Estimates, from a fitted model

For each compound: ML-estimated atomic volume [Å³ per atom]; ML-estimated thermal conductivity [W/(m K)]
Pb2W2IO15Cl3 is 15.76 0.94
K2Cr3N3F12 is 14.51 1.42
Cs₂Cr₃H₂₇N₈ is 10.62 1.92
DyP₄Cs₄NO₈F₈ is 18.63 0.83
Ho4Mo4S11 [Pbam] is 19.27 2.38
Li2Cu7S4Br4O14 is 14.75 1.02
V14O5 is 11.39 12.4
Dy₉Fe₁₀Ge₁₀ is 18.10 2.81
KScV₂O₇ is 15.30 2.46
Li₂As₁₀H₇BrO₂ is 18.01 1.22
Ca₅P₄ is 23.6 2.51
Cs3Al2As3O12 is 17.59 1.93
Ca₆Y₂Hf₄O₁₇ is 13.31 2.46
TiTl3Br13 is 34.7 0.370
ScInS2 is 22.3 1.86
AsC₂₁Br₂₄O₆F₆ is 22.2 1.22
Te₇H₄Ag₂O₆Mo is 18.65 0.83
KLaP₄O₁₂ is 13.77 2.38
RbVTa₂S₇ is 23.4 1.28
FeCu2In is 14.02 31.6
Al₂AgCl₅S [Pbca] is 26.0 0.57
I₄K₂Sr is 44.3 0.84
Tb2O2RuN2 is 12.88 4.95
LiGa(CAs)₄ is 23.5 5.8